Machine-learning estimates, not calculations

Formula, Space group, System, Functional, Remark, Result
α-SnO, P4/nmm, nearest-neighbor pair of interstitial F and a C_O substitution, estimated HSE06, -, neutral complex dissociation energy 0.88 eV
cubic Y2O3, -, S substituting for O and the Mo_Y substitutional defect side by side, ML-estimated HSE06, shallow levels aren't counted, ε(+3/+2) − E_V 1.88 eV
InGaZnO4, P2/m, "Mg on In's site next to W on In's site, an ordered alloy", ML-HSE06, -, binding energy (positive if they attract) (Mg_In(-1) + W_In(+2) → Mg_In–W_In(+1)) 0.76 eV
silicon, -, Mg on Si's site next to N on Si's site, ML-HSE06, shallow levels aren't counted, transition level above valence band (0/-1) 0.31 eV
rhombohedral LaAlO3, R-3c, Mn_i-Ni_i pair, ML-HSE06, -, reaction energy gain for Mn_i(+4) + Ni_i(+3) → Mn_i–Ni_i(+7) -1.64 eV
wurtzite ZnO, -, single C interstitial paired with one N atom in place of a host O atom at nearest-neighbour distance, estimated HSE06, -, binding energy of the pair in charge state 0 1.49 eV
w-AlN, -, nearest-neighbour configuration of the O-on-N substitution and the B_Al substitutional defect, surrogate HSE06, -, binding energy (Fermi level at the conduction band's bottom) 0.9 eV
GaSb, F-43m, "Y on Ga moving with a neighbouring V_Ga carrying total charge -1, zinc-blende", estimated r2SCAN, -, migration barrier 2.03 eV
wurtzite GaN, -, F on N's site next to a vacancy of N, ML-predicted HSE06, shallow levels aren't counted, transition level for +1/0 relative to the VBM 2.98 eV
Ga2O3, C2/m, "Te(i) with charge +6, β-phase", estimated HSE06, -, long-range migration barrier 2.43 eV
rutile GeO2, -, Zr in place of one Ge atom beside an As atom occupying a Ge site, ML-estimated HSE06, shallow levels aren't counted, location of ε(+1/-1) above the valence band edge 3.48 eV
tetragonal SrTiO3, -, Be_Ti substitutional defect and substitutional Fe on the Sr site side by side, estimated HSE06, shallow levels aren't counted, thermodynamic charge transition level (+1/-1) from the valence band 0.89 eV
3C-SiC, -, Au on C moving with a neighbouring V_C in the +1 charge state, ML-predicted HSE06, -, migration barrier 4.79 eV
BAs, F-43m, "+2 state of interstitial Si atoms, zinc-blende", surrogate r2SCAN, -, migration barrier 1.57 eV
monoclinic HfO2, -, Na occupying one Hf site adjacent to Li at an interstitial site, ML-estimated HSE06, -, energy released by the reaction Na_Hf(0) + Li_i(+1) → Na_Hf–Li_i(+1) 0.53 eV
low quartz (SiO2), -, V_O vacancy next to a H_i interstitial, ML-HSE06, shallow levels aren't counted, transition level below conduction band (+1/0) 2.3 eV